Machine-learning estimates (not simulated directly):

Calculations on RuRbK$_{2}$Cl$_{6}$ [P-1] with ML-r2SCAN+rVV10 yield an E$_{form}$ of -1.70 eV/atom.